ML estimates for real and hypothetical materials:

With ML-r²SCAN+rVV10, we obtain for Im-3m Na (110)/P-4m2 InGaAs2 (100) [zincblende (110)] (remark: this method failed a lab check) a work of separation (WoS) of 0.98 J/m2. With ML-r²SCAN+rVV10, we obtain for P4/mbm Mo3B2(201) on Fd-3m La2Sn2O7(100) (remark: this method failed a lab check) a work of separation (WoS) of 2.15 J/m2. With ML-r²SCAN+rVV10, we obtain for R-3c Ga2O3 (01-12)/Fm-3m KBr (110) (remark: this method failed a lab check) a work of separation (WoS) of 0.51 J/m2. With ML-r²SCAN+rVV10, we obtain for Pa-3 PtAs2 (110)/Fm-3m HfO2 (110) (remark: this method failed a lab check) a work of separation (WoS) of 1.08 J/m2. With ML-r²SCAN+rVV10, we obtain for I4/mcm KInTe2 (100)/Fm-3m GeTe (111) (remark: this method failed a lab check) a work of separation (WoS) of 0.31 J/m2. With ML-r²SCAN+rVV10, we obtain for P42/m PdS (101)/Pm-3m PrCd (110) (remark: this method failed a lab check) a work of separation (WoS) of 2.62 J/m2. With ML-r²SCAN+rVV10, we obtain for P-421c Pd4S (100)/Fm-3m NbN (100) (remark: this method failed a lab check) a work of separation (WoS) of 2.85 J/m2. With ML-r²SCAN+rVV10, we obtain for Pnma GaO2H (100)/C2/c MgGeO3 (110) (remark: this method failed a lab check) a work of separation (WoS) of 0.84 J/m2. Calculations on P21/c NdPO4(001) on I41/a SrAu2O4(112) with ML-r²SCAN+rVV10 (remark: this method failed a lab check) yield a work of separation (WoS) of 1.56 J/m2. Calculations on Pm-3m ScPt3(100) on I-42d GeO2(110) with ML-r²SCAN+rVV10 (remark: this method failed a lab check) yield a work of separation (WoS) of 2.42 J/m2. With ML-r²SCAN+rVV10, we obtain for Pm-3m MgAg (100)/Pbam PbZrO3 (001) (remark: this method failed a lab check) a work of separation (WoS) of 1.46 J/m2. Calculations on I41md TaAs (001)/C2/m NiPS3 (001) with ML-r²SCAN+rVV10 (remark: this method failed a lab check) yield a work of separation (WoS) of 2.59 J/m2. Calculations on Pm-3m AuZn (100)/Cmcm BaPd (111) with ML-r²SCAN+rVV10 (remark: this method failed a lab check) yield a work of separation (WoS) of 2.06 J/m2. Calculations on R-3m CsICl2(11-20) on Fm-3m YSb(100) with ML-r²SCAN+rVV10 (remark: this method failed a lab check) yield a work of separation (WoS) of 0.64 J/m2. Calculations on I4/mmm SrGa4 (101)/Pm-3m BaMoO3 (100) with ML-r²SCAN+rVV10 (remark: this method failed a lab check) yield a work of separation (WoS) of 1.76 J/m2. With ML-r²SCAN+rVV10, we obtain for Cmcm ZrSi2(001) on Pnma Tl2BeF4(001) (remark: this method failed a lab check) a work of separation (WoS) of 0.73 J/m2. With ML-r²SCAN+rVV10, we obtain for C2/m BaBiO3 (10-1)/R3m SrMnS3 (11-20) (remark: this method failed a lab check) a work of separation (WoS) of 1.30 J/m2. Calculations on Pnnm PtGe2(101) on Pnma Pt2Ge3(100) with ML-r²SCAN+rVV10 (remark: this method failed a lab check) yield a work of separation (WoS) of 2.42 J/m2. With ML-r²SCAN+rVV10, we obtain for P-4m2 CdZnTe2 (100) [zincblende (110)]/I4/mmm In (101) (remark: this method failed a lab check) a work of separation (WoS) of 0.58 J/m2. With ML-r²SCAN+rVV10, we obtain for P6/mmm NbB2(10-11) on Pm-3m RbCaF3(100) (remark: this method failed a lab check) a work of separation (WoS) of 0.65 J/m2. Calculations on Fm-3m Cs2SnCl6 (110)/Fm-3m Na2Te (111) with ML-r²SCAN+rVV10 (remark: this method failed a lab check) yield a work of separation (WoS) of 0.20 J/m2. With ML-r²SCAN+rVV10, we obtain for P-6m2 NbN (10-10)/P2/c ScNbO4 (110), fit 2 (remark: this method failed a lab check) a work of separation (WoS) of 1.15 J/m2. With ML-r²SCAN+rVV10, we obtain for Fd-3m C (110)/F-43m ZnSe (110) (remark: this method failed a lab check) a work of separation (WoS) of 1.40 J/m2. With ML-r²SCAN+rVV10, we obtain for Fm-3m VH2 (110)/P42/m MnS (101) (remark: this method failed a lab check) a work of separation (WoS) of 1.42 J/m2.